# Estimates from a network trained on simulations for known or invented materials

According to ML-r²SCAN+rVV10, Sr3Ag6Sn3At2Cl20 (#1) has a formation energy of -1.3 eV per atom.
According to ML-PBEsol, erbium dihydride (ErH2) (#225) (remark: 4f levels left out) has an estimated band gap of 0.0 eV.
According to ML-r2SCAN, crystalline MoCaC2/a-ZrO2 (remark: a learned potential made the glass; this method failed a lab check) has an effective work function of 3.6 eV.
According to ML-r2SCAN, a dilute Sn impurity in body-centered cubic niobium has a heat of solution from its element of -0.8 eV.
According to ML-r2SCAN, RaMoO4 (I41/a) has a static dielectric constant of 9.
At the ML-r2SCAN level, SrCaTaBiO6 (#15) shows an electron effective mass of 0.8 electron masses.
According to ML-r²SCAN+rVV10, Rb7Np7VCl46 (P-1) has a hole mass of 17 m_e.
According to ML-r2SCAN, AgBiPtS2 (Cmc21) has a shear modulus of 19 GPa.